Source of all values: a machine-learned model estimating the named method's output, not calculations or measurements. Some random noise has been added.

Checked the ML-predicted HSE06 pair binding energy (neutral charge states, negative if unbound) for the Si vacancy and interstitial Ag side by side in SiGe (F-43m) and got about 3.2 eV.
Note that the ML-predicted HSE06 pair binding strength (energy by which the neutral pair lies below its separate neutral constituents) for the Ge-on-Si substitution in the first coordination shell of W at an interstitial site in silicon is 0.33 eV.
At the ML-predicted r2SCAN level, the separation energy per unit area (after relaxation, impurity kept on the side that minimizes the energy) for a layer of Nb(110) on a substrate of Al2O3(11-20) (corundum structure) with 5.6 atoms of B per square nanometre sandwiched between them (remark: not checked against measurements) is about 1.6 J/m2.
Density functional theory with ML-predicted r2SCAN puts the work of adhesion (energy per area to part the interface into relaxed surfaces, leaving the impurity where the energy is lower) for the Rh(001)/corundum-type Ga2O3(11-20) junction incorporating an amount of Cl equivalent to 0.91 ML (remark: not checked against measurements) at 0.4 J/m2.
The ML-predicted HSE06 number for the defect binding energy (pair and separate parts all uncharged, positive means bound) of the 1NN complex of Sb occupying one Te site with a single S interstitial in ZnTe (F-43m) is 0.8 eV.
Applied to amorphous Hf0.5Zr0.5O1.45N0.36 on Si(001) with one Ga atom in place of a host Si atom at the interface (remark: an idealized interface; a learned potential made the glass), ML-predicted r2SCAN gives the dopant segregation energy (best interface site relative to the semiconductor interior, negative if the interface is preferred) as 0.2 eV.
ML-predicted HSE06 puts the neutral complex binding energy for a single Ni atom replacing Si and Cl substituting for Si side by side in Si at 2.0 eV.
The ML-predicted HSE06 functional places the interstitial trapping energy (energy before capture minus energy after, neutral charge states throughout) for Zn at an interstitial site trapped by a vacant site bordered by four Te in substitutional positions in Ge (Fd-3m) at about 0.99 eV.
This section concerns a film of Al(001) on Ti-ended TiB2(0001) (aluminium diboride structure) with H at 4.2 atoms per nm² at the interface (remark: not checked against measurements), whose separation energy per unit area (after relaxation, impurity kept on the side that minimizes the energy) in ML-predicted r2SCAN is 3.00 J/m2.
The ML-predicted r2SCAN number for the film-substrate work of separation (including relaxation, with the impurity remaining on the surface where it is more stable) of Ti(0001) bonded to Bi2O3(-101) (bismite structure) with O at an areal density of 9.9 nm^-2 in between (remark: not checked against measurements) is 3.5 J/m2.
